Estimates for ideal, clean interfaces

compound, theory, remark, ideal work of separation [J m⁻²]
Hf₂Ge(101) (I4/mcm) on a Pd₇Se₂(101̄) (P2₁/c) substrate, surrogate r2SCAN+rVV10, -, 4
BaSrTi₂O₆(110) (I4mm) [perovskite (100)] on an Ar(100) (Fm3̄m) substrate, surrogate r2SCAN+rVV10, -, 0.2
TiSi₂(021) (Cmcm) on an In₂Ge₂O₇(110) (C2/m) substrate, surrogate r2SCAN+rVV10, this method failed a lab check: work of separation, 1.7
Pd(001) on Ca-ended CaSnO3(010) (orthorhombic perovskite structure), surrogate r2SCAN+rVV10, this method failed a lab check: a work of adhesion's change between two substrates, 1.2
PdCoO₂(0001) (R3̄m) on a Ca₂Ta₂O₇(110) (Fd3̄m) substrate, surrogate r2SCAN+rVV10, this method failed a lab check: work of separation, 1.2
V₃Sb(110) (Pm3̄n) on a PrH₂(110) (Fm3̄m) substrate, surrogate r2SCAN+rVV10, -, 2.7
Pt(110) (Fm3̄m) on an InGaAs₂(112) (P4̄m2) [zincblende (110)] substrate, surrogate r2SCAN+rVV10, this method failed a lab check: work of separation, 3
RuAl(110) (Pm3̄m) on a FeSi(100) (P2₁3) substrate, surrogate r2SCAN+rVV10, this method failed a lab check: work of separation, 4.5
P-43m Cu3VS4(110) on C2/m AlNbO4(110), surrogate r2SCAN+rVV10, -, 0.7
ZrTe₅(010) (Cmcm) on an Ir(100) (Fm3̄m) substrate, surrogate r2SCAN+rVV10, -, 2
AlPO₄(101̄2)–Ir(111) interface, surrogate r2SCAN+rVV10, this method failed a lab check: a work of adhesion's change between two substrates, 0.8
B-terminated Mo₂B(001)–Ir(111) interface, surrogate r2SCAN+rVV10, "this method has passed no lab check, and failed one on pairs that react", 4.8